Estimates, from a fitted model

For each compound: ML-estimated bulk modulus B [GPa]; ML-estimated volume per atom [Å³]
GdPbIO2: 49.2 22.1
FeZn (Pm-3m): 118 13.00
Sm1.96Bi0.04Sn2O7: 198 13.14
AlCdGeF: 66 18.29
TiBiPd: 101 20.0
NaCdNi2F7 (Fd-3m): 83 12.23
AgAlGeO4: 79 14.25
Fe3Si0.9P0.1: 166 11.42